Surrogate-model predictions for known or invented materials (not simulated directly)

Task: estimate the ML model of the study of a defect (r2SCAN+rVV10, against HSE06's band edges) result for a H interstitial in ZnTe (space group P6_422) (remark: further charges may be stable).
Answer: defect's formation energy in mid-gap, under the growth that favours it 1.86 eV

Q: What does ML-r2SCAN give for Mg on Al's site in Al2O3 (space group R-3c) (remark: further charges may be stable)?
A: The transition level above valence band (0/-1) is 1.26 eV.

Q: What does ML-HSE06 give for PaNbIn2O8 (space group C2)?
A: The electronic permittivity is 4.70.

Task: estimate the ML-r2SCAN+U result for BaScF5 (space group C2/c).
Answer: hole mass 10.5 m_e

Q: What does ML-HSE06, on the structure from r2SCAN+U give for Na2MnV2O7 (space group P-421m)?
A: The electronic permittivity is 2.91.

Task: estimate the ML-r2SCAN+rVV10 with HSE06 band edges result for the trigonal SrSb2O6 (10-12)/cubic GaAs (111)A heterojunction, fit 2.
Answer: valence offset (film less substrate) -3.89 eV

Task: estimate the ML-r2SCAN with hybrid band edges result for the a-Ti0.9Mg0.1O1.38P0.35–GaN interface (remark: a learned potential made the glass; this method failed a lab check).
Answer: electron barrier 0.75 eV

Task: estimate the ML-r2SCAN result for Mo2B on β-Ga2O3(001).
Answer: interface energy 2.11 J/m²

Task: estimate the ML-r2SCAN+U result for V3Cr2GaO12 (space group C2/m) (remark: without LO-TO splitting).
Answer: highest zone-center phonon 919 cm⁻¹

Task: estimate the ML-r2SCAN with HSE06 band edges result for a missing Ca atom in Li4Ca2MgSi2N6 (space group C2/m) (at the allowed chemical potentials that minimize its formation energy) (remark: further charges may be stable).
Answer: formation energy with Fermi level in mid gap 1.63 eV

Task: estimate the ML-r2SCAN result for MgAl2SiP4 (space group Cm).
Answer: bulk modulus 84 GPa

Task: estimate the ML-r2SCAN+rVV10 result for the (001) surface of TiVS4 (space group P2/m).
Answer: work function 6.09 eV

Q: What does ML-r2SCAN+rVV10 give for the (0 1 -1) surface plane of C19H11NO2RuS (space group P-1)?
A: The ionization energy is 5.05 eV.

Q: What does ML-HSE06 give for glassy Si0.53La0.43Sr0.04O1.745 (remark: a learned potential made the glass)?
A: The estimated gap with tail states is 5.73 eV.

Task: estimate the ML-HSE06 result for Cs12Ir3MoF28 (space group Immm).
Answer: estimated band gap 1.22 eV

Task: estimate the ML-r2SCAN result for In2TeSe4 (space group P-1).
Answer: mean lattice thermal conductivity with one isotope of each element at 300 K by the Boltzmann equation in r2SCAN 1.85 W/(m K)